Output of a DFT surrogate for possibly hypothetical materials:

Task: estimate the ML-DFT-r2SCAN result for Au9In12Al17La4 [No. 229].
Answer: energy of formation -0.42 eV/atom

Q: What does ML-DFT-r2SCAN give for MoNb4Ta2 [No. 2]?
A: The energy of formation is -0.04 eV/atom.

Task: estimate the ML-DFT-r2SCAN result for HfRu on Si(111).
Answer: interface energy 0.85 J/m²

Task: estimate the ML-r2SCAN+D3 result for a-Sb–Te–S (7 at.% Sb, 4 at.% Te and 89 at.% S) (remark: a learned potential made the glass).
Answer: formation energy 0.04 eV/atom

Q: What does ML-r2SCAN+rVV10 with HSE06 band edges give for the SiO2 (01-11) (P3221)/CuInS2 (110) (I-42d) interface?
A: The valence offset (film less substrate) is -3.41 eV.

Task: estimate the ML-HSE06 + spin-orbit coupling result for In0.625Al0.375As0.5Sb0.5/In0.9375Ga0.0625P on InP(001) (remark: this method failed a lab check).
Answer: hole barrier from the first layer into the second 0.88 eV

Task: estimate the ML-r2SCAN+rVV10 with HSE06 band edges result for the RbAlF4 (001) (P4/mbm)/HfO2 (100) (P42/nmc) interface.
Answer: valence offset (film less substrate) -1.74 eV

Task: estimate the ML-r2SCAN+U result for Ni and Sr on each other's sites in Sr3Ni2O6 [R-3c] (charge: 0).
Answer: energy to exchange two nearby atoms 3.16 eV

Q: What does ML-r2SCAN+rVV10 give for a (107)-oriented PdIr4 surface [No. 139]?
A: The work function is 5.46 eV.

Task: estimate the ML-r2SCAN and r2SCAN+rVV10 result for xenon fluoride nitrate [No. 14].
Answer: electronic permittivity 2.83

Q: What does ML-r2SCAN+U give for VNiCaO5 [No. 166] (at 300 K)?
A: The isotopically pure lattice thermal conductivity is 3.4 W/(m K).

Task: estimate the ML-DFT-r2SCAN result for a-Si-Y-O-N (cation ratio Si:Y = 80:20, N/(N+O) = 0.27) (remark: a learned potential made the glass).
Answer: formation energy -2.51 eV/atom